A fitted model's guesses for known or invented materials (not calculations):

Compound, Symmetry, Theory, max. atomic-sphere spin moment m_s [μB]
Sr4Mn2Cd3Sb3O16, "P-3m1, #164", ML-r2SCAN+U, 4.19
CsMoTcO7, Pmn21, ML-r2SCAN+U, 0.85
AlIr2O6, "C2/m, #12", ML-r2SCAN, 0.36
MnIr6Ga, "C2/m, #12", ML-r2SCAN, 3.39
Cu4OF6, "P-1, #2", ML-r2SCAN+U, 0.80
CaFe2Se4, Pmmn, ML-r2SCAN+U, 3.53
U2Cu2Sn, "P4/mbm, #127", ML-r2SCAN, 2.39
Mg2Ga3CrO8, "R-3m, #166", ML-r2SCAN+U, 2.49
Ba3MnVO7, "I4mm, #107", ML-r2SCAN+U, 3.32
Fe3Pt3Ga2, "Pmmm, #47", ML-r2SCAN, 3.21
Ni7Ge4, P-6m2, ML-r2SCAN, 0.30
Zr3CoMg, C2/m, ML-r2SCAN, 1.02